Surrogate-model predictions

According to estimated HSE06, tin substituting for hafnium next to titanium on the hafnium site in HfO2 in Pca21 (remark: shallow levels aren't counted) has a (-1/-3) level measured from the valence band maximum of 4.73 eV.